Every entry in this file is a machine-learned estimate of what the listed functional would return, not a calculated or measured result. Some random noise has been added.

If you need the dopant segregation energy (positive if the dopant prefers the semiconductor interior to every interface site) for the Mg_Si substitutional defect at the Si(110) face beneath a layer of Sc3In (remark: an idealized interface), surrogate r2SCAN meta-GGA gives about -2.6 eV.
[surrogate r2SCAN meta-GGA] The dopant segregation energy (best interface site relative to the semiconductor interior, negative if the interface is preferred) for a single carbon interstitial sitting between the Ga film and the Si(001) surface (remark: an idealized interface) is about -1.7 eV.
In the surrogate r2SCAN meta-GGA description of Pt2Si on SiGe(001) with one zinc atom in an interstitial position at the interface (remark: an idealized interface), the solute segregation energy (energy with the dopant at its preferred interface site less that with it in the semiconductor) is -1.7 eV.
Estimated segregation energy (best interface site versus semiconductor bulk, negative values favour pile-up) for the cobalt interstitial at the interface between NbAu2 and Si(001) (remark: an idealized interface) (surrogate r2SCAN meta-GGA): -1.4 eV.
Method: surrogate r2SCAN meta-GGA; property: interface segregation energy (lowest-energy interface site minus semiconductor bulk site); structure: the a-La0.8Si0.2O1.6/Si(001) heterointerface hosting the Ta_i defect (remark: an idealized interface; a learned potential made the glass); value: about 0.5 eV.
With surrogate r2SCAN meta-GGA, the segregation energy (negative when the best interface site is more stable than a site inside the semiconductor) for the Ir2Si/Si(110) interface with indium at a site normally held by Si (remark: an idealized interface) is -1.51 eV.
The dopant segregation energy obtained with surrogate r2SCAN meta-GGA for the NbPtSi/Si(001) interface with zinc at an interstitial site (remark: an idealized interface) is -1.74 eV.
